# Learned estimates of DFT results for materials that may not exist (not calculations)

crystal, space group, system, theory, result
Sr2HoNbO6, Fm-3m, (110) face, an ML model of the study of adsorption in HSE06+D4 (starting from r2SCAN's structures), ΔE_ads(H2O) at the HSE06-D4 level -1.18 eV
La2PdAg2, Amm2, (413) face, ML-DFT-r2SCAN, nitrogen adsorption energy calculated with the r²SCAN functional -1.79 eV